Surrogate-model predictions

Within estimated r²SCAN+rVV10, HfSi₂(021) (Cmcm) grown on Ge(111) (Fd3̄m) (remark: this method failed a lab check: work of separation) is found to have a work of separation W_sep of 1.74 J m-2.
R-3m RbLaO2(0001) on P63/mmc CuScO2(10-10) was studied in estimated r²SCAN+rVV10, where its work of separation W_sep equals 0.3 J m-2.